Estimates, from a fitted model

Columns: ML-estimated forbidden gap [eV]; ML-estimated static dielectric constant; ML-estimated Debye temperature θ_D [K]
Ca$_2$CuI$_2$O$_2$ 1.90, 8.8, 215
potassium sodium lanthanum bromide (K$_2$NaLaBr$_6$) 5.15, 7.1, 152
Ba$_3$InS$_{3.84}$Te$_{0.16}$Cl 3.30, 13.0, 219
SnSbTe 0.33, 104, 193
rubidium indium silver selenide (Rb$_2$In$_3$AgSe$_6$) 1.71, 9.9, 160
Ge0.09TePb0.91 0.30, 391, 170
KIn$_{0.7}$Ag$_2$Sb$_{0.3}$S$_3$ 2.12, 12.4, 186
CrGeSe$_4$ [P6$_3$/mmc] 0.79, 13.9, 217
MoS$_{1.84}$Se$_{0.16}$ 1.80, 12.8, 317
magnesium arsenide (MgAs$_2$) 1.58, 13.3, 267
NaLiZnS$_{1.98}$Te$_{0.02}$ 3.28, 10.6, 352
potassium sodium silver chloride (K$_2$Na$_{0.9}$Ag$_{0.1}$Cl$_3$) 6.84, 5.4, 246
hafnium iron oxide (HfFe$_2$O$_4$) 2.07, 14.5, 392
manganese titanium fluoride (MnTiF$_6$) 3.30, 8.4, 335
Rb2SnBr5.7I0.3 2.50, 7.9, 125
barium strontium chloride (BaSr$_2$Cl$_6$) 7.36, 7.6, 225